Neural-network predictions for possibly hypothetical materials (not calculations)

1. Sn(101)/SrAgSb(10-10) (P6<sub>3</sub>/mmc): ML-r2SCAN+rVV10 (remark: this method failed a lab check) interfacial work of separation 0.80 J m-2
2. AlN(11-20)/HfSe<sub>3</sub>(001): ML-r2SCAN+rVV10 (remark: this method failed a lab check) interfacial work of separation 0.41 J m-2
3. P6/mmm VB2(10-11) on Pnnm RuSb2(010), fit 3: ML-r2SCAN+rVV10 (remark: this method failed a lab check) interfacial work of separation 1.51 J m-2
4. YPO<sub>4</sub>(100)/AlPO<sub>4</sub>(0001), fit 3: ML-r2SCAN+rVV10 (remark: this method failed a lab check) interfacial work of separation 1.94 J m-2